Estimated by a model fitted to DFT

Compound, Theory, Remark, Interface separation energy [J/m2]
hexagonal rhodium monotelluride (10-10) on cubic germanium telluride (100), ML-estimated r2SCAN+rVV10, this method failed a lab check: work of separation, 0.35
Fm-3m Pd(111) on Pm-3m SmRh(110), ML-estimated r2SCAN+rVV10, -, 3.65
Pm-3m TmAu(110) on I4/mmm Bi2O2Se(103), ML-estimated r2SCAN+rVV10, this method failed a lab check: work of separation, 2.23
monoclinic tantalum diarsenide (10-1) on hexagonal cobalt(0001), ML-estimated r2SCAN+rVV10, -, 2.49
Fm-3m Ir(110) on Pbcn FeAl3Si2(001), ML-estimated r2SCAN+rVV10, -, 5.67
orthorhombic zirconium disilicide (010) on cubic magnesium sulfide (100), ML-estimated r2SCAN+rVV10, this method failed a lab check: work of separation, 1.73
tetragonal zirconium germanate (112) on hexagonal Zr2N2S(0001), ML-estimated r2SCAN+rVV10, -, 2.72
R-3m LaCuO2(01-12) on I4/mcm RbN3(100), ML-estimated r2SCAN+rVV10, -, 0.75
hexagonal hafnium(10-11) on hexagonal Ta2AlC(0001), ML-estimated r2SCAN+rVV10, -, 4.59
orthorhombic gallium(111) on orthorhombic potassium triselenide (100), ML-estimated r2SCAN+rVV10, this method failed a lab check: work of separation, 0.94
orthorhombic zirconium monogermanide (010) on hexagonal ruthenium(10-10), ML-estimated r2SCAN+rVV10, -, 4.15
cubic trimolybdenum silicide (111) on tetragonal Ti5Si4(100), ML-estimated r2SCAN+rVV10, -, 4.52